Estimates, from a fitted model

# ML-estimated formation enthalpy [eV/atom]; ML-estimated fusion temperature [kelvins]; ML-estimated highest zone-centre phonon frequency [THz]; ML-estimated bulk modulus B [GPa]; ML-estimated room-temperature thermal conductivity [W/(m K)]
Hf3Dy4O12: -3.9, 2706, 23, 171, 2.31
Mn3Ti2: -0.28, 1568, 9.7, 127, 16.7
Ba0.8Sr0.2O: -2.9, 2114, 8.1, 78, 1.41
ErHo: -0.08, 1649, 3.7, 42.8, 10.1
Fe0.05Mn1.95N0.914: -0.37, 1543, 18, 143, 8.3
Be2NaB3O7: -2.8, 1187, 46, 49.7, 3.27
indium(II) bromide (InBr2): -0.9, 545, 7.1, 12.7, 1.12
Sn3Pr5: -0.79, 1868, 4.7, 53, 1.59
Si2Ru: -0.50, 1839, 15, 199, 16.8
SnCsI5: -0.8, 570, 5.4, 7.9, 0.332
LuClS: -2.4, 1631, 9.5, 31.6, 3.94
NdCsF4: -3.9, 1209, 12, 44.3, 1.67
Mn3Al2Ge3O12: -2.4, 1764, 26, 172, 3.92
diiron trisulfide (Fe2S3): -0.54, 1193, 12, 62, 5.1
SrMg(CO3)2: -2.4, 1340, 44, 83, 3.14
Ni0.75Cu2.25S4: -0.31, 973, 12, 81, 4.28